Machine-learning estimates, not calculations

monoclinic HfO2, beryllium on the hafnium site paired with indium on the hafnium site
functional: ML-predicted HSE06
remark: shallow levels aren't counted
transition level above valence band (+1/0): 0.64 eV

4H-SiC, complex of a niobium atom occupying a silicon site and a Ti_Si substitution
functional: surrogate HSE06
remark: shallow levels aren't counted
location of ε(+1/0) above the valence band edge: 1.74 eV

w-aluminum nitride, complex formed by an Al vacancy and a vanadium interstitial defect
functional: ML-estimated HSE06
remark: shallow levels aren't counted
transition level above valence band (-1/-2): 3.85 eV

α-Al2O3, single O vacancy directly beside one Sc atom in place of a host Al atom
functional: surrogate HSE06
remark: shallow levels aren't counted
position of the 0/-1 level above the VBM: 6.89 eV